Rough figures, taken from calculations and perturbed at random

At the approximate HSE06 hybrid DFT level, a substitutional N impurity at the O site neighboring a substitutional S impurity at the O site (NO–SO) in monoclinic hafnia (remark: N_O–S_O(+5) may not be converged; the host may rearrange around N_O(+3); a level of N_O–S_O may be missing) shows an E_b (N_O (q = +3) + S_O (q = +2) ⇌ (N_O–S_O) (q = +5), energy cost of separating the pair) of 2.05 eV.
At the approximate HSE06 hybrid DFT level, a substitutional Al impurity at the Ga site neighboring a vacant Ga site (AlGa–VGa) in beta-gallium(III) oxide (remark: Al_Ga–v_Ga can rearrange into a lower defect; v_Ga can rearrange into a lower defect) shows an E_b (Al_Ga (q = 0) + Va_Ga (q = 0) ⇌ (Al_Ga–Va_Ga) (q = 0), energy cost of separating the pair) of 0.13 eV.
According to approximate HSE06 hybrid DFT, F at an interstitial site neighboring O at an interstitial site (F_i–O_i) in 4H-silicon carbide has an E_b (E_F = E_v + E_g/2, energy cost of separating the pair) of 1.38 eV.
According to approximate HSE06 hybrid DFT, substitutional B neighboring H at an interstitial site (B_C–H_i) in cubic diamond (carbon) has an E_b (B_C (q = -1) + H_i (q = -1) ⇌ (B_C–H_i) (q = -2), energy cost of separating the pair) of -1.25 eV.
According to approximate HSE06 hybrid DFT, H at an interstitial site neighboring the N self-interstitial (H_i–N_i) in aluminum nitride (AlN) has an E_b (H_i (q = -1) + N_i (q = -1) ⇌ (H_i–N_i) (q = -2), energy cost of separating the pair) of 0.14 eV.
According to approximate HSE06 hybrid DFT, Ga on Zn's site next to a vacancy of Zn in wurtzite ZnO (P63mc) has an E_b (n-type limit, E_F = E_c, energy cost of separating the pair) of 0.93 eV.
At the approximate r2SCAN meta-GGA level, interstitial Mo diffusion in trigonal germania (GeO2) (No. 152) (α-quartz, 2+ charge state, unpaired electrons: 2) shows an E_m along [0 0 1] of 1.11 eV.
According to approximate HSE06 hybrid DFT, a substitutional Al impurity at the Si site neighboring a substitutional F impurity at the O site (AlSi–FO) in zircon (ZrSiO4) has an ε(+/0) − E_v of 0.76 eV.
At the approximate r2SCAN meta-GGA level, Sn migration by the interstitial mechanism in GaN (P63mc) (wurtzite, charge +4) (remark: In r2SCAN a form with the displaced host atom further from the guest, or the host further rearranged, lies up to 0.5 eV below the lowest compact form) shows a migration energy barrier E_m parallel to the (0 0 1) plane of 1.63 eV.
At the approximate HSE06 hybrid DFT level, a substitutional Na impurity at the Ca site neighboring a substitutional Na impurity at the Ca site (NaCa–NaCa) in fluorite calcium fluoride shows an E_b (Na_Ca (q = 0) + Na_Ca (q = 0) ⇌ (Na_Ca–Na_Ca) (q = 0), energy cost of separating the pair) of 0.49 eV.
At the approximate HSE06 hybrid DFT level, a substitutional C impurity at the O site neighboring F at an interstitial site (C_O–F_i) in alpha-quartz silica (remark: C_O–F_i(+3) can rearrange into a lower defect; C_O–F_i(+3) may not be converged; C_O–F_i can rearrange into a lower defect; the host may rearrange around C_O–F_i(+3); F_i(+1) can rearrange into a lower defect; F_i can rearrange into a lower defect) shows an E_b (C_O (q = +2) + F_i (q = +1) ⇌ (C_O–F_i) (q = +3), energy cost of separating the pair) of 3.87 eV.
According to approximate r2SCAN meta-GGA, diffusion of N-site C via N vacancies in orthorhombic disilicon dinitride oxide (Si2N2O) (No. 36) (orthorhombic, neutral charge state) has an E_m along [0 0 1] of 5.13 eV.